Surrogate-model predictions

boron nitride [F4̄3m], complex of substitutional Cd on the B site and substitutional Nb on the B site by estimated DFT-HSE06 (remark: shallow levels aren't counted) -> acceptor ionization energy (0/-) 4.38 eV
wurtzite AlN [P63mc], C on N's site next to Fe on Al's site by ML-DFT-HSE06 (remark: shallow levels aren't counted) -> acceptor ionization energy (0/-) 2.21 eV
zircon-type hafnium orthosilicate, complex of substitutional P on the Si site and substitutional W on the Hf site by ML-estimated DFT-HSE06 (remark: shallow levels aren't counted) -> (+/0) CTL above the VBM 5.2 eV
sapphire (aluminium oxide), complex of substitutional Sc on the Al site and Co in an interstitial position by ML-predicted DFT-HSE06 (remark: shallow levels aren't counted) -> (2-/3-) CTL above the VBM 8.11 eV
MgO [Fm-3m], P on Mg's site next to Sr on Mg's site by estimated DFT-HSE06 (remark: shallow levels aren't counted) -> (3+/+) CTL above the VBM 2.91 eV
indium gallium zinc oxide [P2/m], complex of substitutional Cd on the In site and substitutional Re on the Zn site, ordered alloy structure by ML-estimated DFT-HSE06 (remark: shallow levels aren't counted) -> (3+/2+) CTL above the VBM 1.26 eV
HfZrO4 [Pc], Sr on Hf's site next to interstitial Mn, an ordered alloy by surrogate DFT-HSE06 (remark: shallow levels aren't counted) -> (-/2-) CTL above the VBM 3.99 eV
alpha-quartz SiO2 [P3221], Fe on Si's site next to Zn on Si's site by ML-DFT-HSE06 (remark: shallow levels aren't counted) -> (+/0) CTL above the VBM 0.74 eV
zincblende gallium(III) arsenide [F4̄3m], complex of substitutional F on the As site and a Ga antisite on the As site by surrogate DFT-HSE06 (remark: shallow levels aren't counted) -> (+/0) CTL above the VBM 0.24 eV
rutile titania, complex of substitutional Ag on the Ti site and substitutional K on the Ti site by ML-DFT-HSE06 (remark: shallow levels aren't counted) -> (4-/6-) CTL above the VBM 1.6 eV
zirconium orthosilicate [I4₁/amd], complex of substitutional La on the Zr site and substitutional S on the O site by ML-DFT-HSE06 (remark: shallow levels aren't counted) -> (3+/+) CTL above the VBM 1.2 eV
wurtzite BeO [P63mc], vacancy of O next to interstitial Na by ML-estimated DFT-HSE06 (remark: shallow levels aren't counted) -> (-/3-) CTL above the VBM 8.49 eV